# A fitted model's guesses for real and hypothetical materials

In0.6875Ga0.3125As0.125P0.875/AlGaP (75% Al) heterojunction grown on GaAs(001) / ML-HSE06 + spin-orbit coupling (remark: this method failed a lab check) / barrier height for electrons going from In0.6875Ga0.3125As0.125P0.875 to Al0.75Ga0.25P -0.09 eV
Al0.875Ga0.125N/In0.0625Al0.9375N on GaN(10−10) / ML-HSE06 + spin-orbit coupling (remark: this method failed a lab check) / barrier height for electrons going from Al0.875Ga0.125N to In0.0625Al0.9375N -0.15 eV
Si0.625Ge0.3125Sn0.0625/Si0.375Ge0.625 on Ge(110) / ML-HSE06 + spin-orbit coupling (remark: this method failed a lab check) / barrier height for electrons going from Si0.625Ge0.3125Sn0.0625 to Si0.375Ge0.625 0.11 eV
Zn0.875Cd0.125Se0.3125Te0.6875/Zn0.5625Cd0.25Mg0.1875Te heterojunction grown on Zn0.75Mg0.25Te(110) / ML-HSE06 + spin-orbit coupling (remark: this method failed a lab check) / barrier height for electrons going from Zn0.875Cd0.125Se0.3125Te0.6875 to Zn0.5625Cd0.25Mg0.1875Te 0.53 eV
InGaAs (25% In)/AlAsSb (62.5% Sb) heterojunction grown on In0.875Ga0.125As(001) / ML-HSE06 + spin-orbit coupling (remark: this method failed a lab check) / barrier height for electrons going from In0.25Ga0.75As to AlAs0.375Sb0.625 1.00 eV
SiGe (50% Ge)/GaAsSb (81.25% Sb) heterojunction grown on InP(110) / ML-HSE06 + spin-orbit coupling (remark: this method failed a lab check) / barrier height for electrons going from Si0.5Ge0.5 to GaAs0.1875Sb0.8125 0.59 eV
In0.875Al0.125As0.1875P0.8125/Al0.1875Ga0.8125P on GaAs(001) / ML-HSE06 + spin-orbit coupling (remark: this method failed a lab check) / barrier height for electrons going from In0.875Al0.125As0.1875P0.8125 to Al0.1875Ga0.8125P 0.07 eV
In0.4375Ga0.5625As0.1875P0.8125/In0.6875Al0.0625Ga0.25P heterojunction grown on In0.125Ga0.875As(110) / ML-HSE06 + spin-orbit coupling (remark: this method failed a lab check) / barrier height for electrons going from In0.4375Ga0.5625As0.1875P0.8125 to In0.6875Al0.0625Ga0.25P 0.02 eV